Estimates, from a fitted model

Columns: ML-estimated room-temperature resistivity [microhm-centimetres]; ML-estimated Young's modulus [GPa]
CeIrBi (space group Pnma), 228 106
Eu$_{0.02}$Er$_{0.98}$, 98 69
IrCuMnGe, 77 123
S4Y3, 147 93
CeAl$_{0.64}$Si$_{1.36}$, 84 124
MnAgP, 125 104
NaCr$_{2}$Sn$_{2}$, 217 60
CeAuIn3.6Zn0.4, 41.2 85